# Properties predicted by machine learning (not simulated directly)

[ML-DFT (r2SCAN)] TaV2Ru2Pt9W2 in R3m, #160: formation energy = -0.43 eV per atom
[ML-DFT (r2SCAN)] In2Tc3O12 in Aea2, #41: formation energy = -1.58 eV per atom
[ML-DFT (r2SCAN)] Sr6MgNiCu4 in Amm2, #38: formation energy = 0.00 eV per atom
[ML-DFT (r2SCAN)] Zr4Sc4GaFe3 in Amm2, #38: formation energy = -0.12 eV per atom
[ML-r²SCAN+rVV10] In4N2Te3 in P21/c, #14: formation energy = -0.26 eV per atom
[ML-r²SCAN+rVV10] Ni2CuB in Pnma: formation energy = -0.17 eV per atom
[ML-DFT (r2SCAN)] Cs4KF5 in I4/m, #87: formation energy = -2.88 eV per atom
[ML-DFT (r2SCAN)] RbGa in P-43n, #218: formation energy = -0.12 eV per atom
[ML-DFT (r2SCAN)] Ba3Mg8Zn3 in Immm: formation energy = -0.07 eV per atom
[ML-DFT (r2SCAN)] La2VZn3Sn4 in P3m1: formation energy = -0.44 eV per atom
[ML-DFT (r2SCAN)] Y6CoSi2Ru3Rh in I-4m2: formation energy = -0.61 eV per atom
[ML-hybrid DFT (HSE06)] AgCu3HfTeS3 in R3m: formation energy = -0.69 eV per atom
[ML-DFT (r2SCAN)] Sm2ScGe2 in P4/mbm, #127: formation energy = -0.91 eV per atom
[ML-DFT (r2SCAN)] ScMgHfAg in P4mm, #99: formation energy = -0.09 eV per atom
[ML-r²SCAN+U] CuTe2F in P21/c, #14: formation energy = -0.70 eV per atom
[ML-r²SCAN+rVV10] BaPdGa in P4/nmm, #129: formation energy = -0.62 eV per atom
[ML-r²SCAN+U] CuV2O6 in C2, #5: formation energy = -1.97 eV per atom
[ML-r²SCAN+U] AgNiRhF6 in P42nm, #102: formation energy = -1.80 eV per atom
[ML-DFT (r2SCAN)] NaLuF4 in P-3: formation energy = -3.89 eV per atom
[ML-DFT (r2SCAN)] Gd2NiP2 in P63/mmc, #194: formation energy = -1.47 eV per atom
[ML-DFT (r2SCAN)] Ni2Pd3Au in Amm2, #38: formation energy = 0.02 eV per atom
[ML-DFT (r2SCAN)] PrPd4Mn in P4/mmm: formation energy = -0.63 eV per atom
[ML-DFT (r2SCAN)] CaTi4Ga2Ru2WC6 in C2/m, #12: formation energy = -0.56 eV per atom
[ML-r²SCAN+rVV10] PtAuBi2 in P21/m, #11: formation energy = -0.13 eV per atom